ML estimates for real and hypothetical materials (not first-principles results)

When KLa(O2)2 (space group C2/m) is calculated with ML-r2SCAN+rVV10, the elastic constant C13 is 35 GPa.